formula & space group & system & method & remark & result \\
\hline
Al(111) on CaCO3(10−14) (calcite structure) & - & - & ML-r2SCAN+rVV10 with HSE06 band edges & - & barrier height Φ$_{Bn}$ 2.77 eV \\
HfSe$_3$ (10-1) (P2$_1$/m) on a TaN (100) (Fm-3m) substrate & - & - & ML-r2SCAN+rVV10 & this method failed a lab check & work of separation (WoS) 1.48 J m-2 \\
amorphous Sn0.9Ta0.1O1.49N0.37 on Ge & - & - & ML-r2SCAN with hybrid band edges & a learned potential made the glass; this method failed a lab check & band offset CBM(Sn$_{0.9}$Ta$_{0.1}$O$_{1.49}$N$_{0.37}$) − CBM(Ge) 0.06 eV \\
Y$_5$NbSb$_6$ & C2/m & - & ML-r²SCAN & - & E$_{form}$ -1.12 eV/atom \\
BaSr4Ca3 & P4/nmm & - & ML-r²SCAN & - & estimated band gap 0.00 eV \\
Al$_{0.0625}$Ga$_{0.9375}$As/In$_{0.0625}$Ga$_{0.9375}$As heterojunction on GaAs(110) & - & - & ML-HSE06+SOC & this method failed a lab check & band offset VBM(Al$_{0.0625}$Ga$_{0.9375}$As) − VBM(In$_{0.0625}$Ga$_{0.9375}$As) -0.07 eV \\
Ca$_3$OsO$_6$(110) & P2$_1$/c & - & ML-r²SCAN & - & surface energy γ 1.09 J m-2 \\
Ti$_7$SnN$_8$ & Fm-3m & N diffusion via vacancies, path: the easiest & ML-r2SCAN on a learned potential's paths & - & migration energy 2.51 eV \\
GaMo & Pm-3m & - & ML-GGA-PBEsol & - & G-modulus 50 GPa \\
Lu2Al2Si4Ge2O19 & P21 & Lu migration by the vacancy mechanism, charge: 3, path: the easiest & ML-r2SCAN on a learned potential's paths & - & migration energy 2.77 eV \\
yttrium tantalate (YTaO$_4$) & P2/c & substitutional Mo on the Ta site & an ML model of the study of a defect (r2SCAN, against HSE06's band edges) & further charges may be stable & defect formation energy at mid-gap under the most favorable growth conditions -0.22 eV \\
CaTh5Sb3 & Pm & - & ML-r2SCAN+rVV10 & - & G-modulus 33.4 GPa \\
Sn$_2$Os(001) & I4/mmm & - & ML-r²SCAN & - & WF 4.14 eV \\
CrNb/ZrO$_2$ & - & - & ML-r²SCAN & a learned potential made the glass; this method failed a lab check & effective work function 3.91 eV \\
In on O-terminated diamond(110) & - & - & ML-r2SCAN with HSE06 band edges & this method failed a lab check & barrier height Φ$_{Bn}$ 3.80 eV \\
amorphous Al51N15B22O12 at 2.865 g/cm³ & - & - & ML-r²SCAN & a learned potential made the glass & DC dielectric constant 13.5 \\